| Crystal | Symmetry | Case | Method | γ_surf [J m⁻²] |
|---|---|---|---|---|
| KLiPuSe3 | Cmcm | (010) surface | ML-r²SCAN | 0.23 |
| Mg3In3Bi | Cmmm | (021) surface | ML-r2SCAN+rVV10 | 0.57 |